# Machine-learning estimates for real and hypothetical materials (not calculations)

* Ni(001) on CaTiO3(001) (orthorhombic perovskite structure): ML-r2SCAN+rVV10 with HSE06 band edges electron barrier 0.3 eV
* Cd₀.₇₅Zn₀.₂₅Se/ZnTe₀.₈₁₂₅S₀.₁₈₇₅, coherently strained to (110)-oriented InP: ML-HSE06 + spin-orbit coupling (remark: this method failed a lab check) electron barrier from the first layer into the second 1.0 eV
* orthorhombic InAsSe₃ (#43), In antisite on the As site: ML-HSE (remark: further charges may be stable) transition level above valence band (+1/0) 0.2 eV
* orthorhombic ordered Al₀.₂₅InGa₀.₇₅O₃ (#33): ML-r²SCAN electronic permittivity 4.0
* amorphous Si70Ti30 oxide: ML-HSE (remark: a learned potential made the glass) predicted gap with tail states 4.8 eV
* monoclinic SrPd₂Ge₄ (#12), (11-8) facet: ML-r²SCAN work function 3.9 eV
* glassy SiSbTeS (atomic ratio Si:Sb:Te:S = 13:24:52:11): ML-r2SCAN with HSE06's shift (remark: a learned potential made the glass; this method failed a lab check) predicted Tauc gap 1.0 eV
* I4/mmm Ba2SnO4(001) on P63/mmc SrIn2P2(10-10): ML-r2SCAN+rVV10 with HSE06 band edges valence offset (film less substrate) -3.5 eV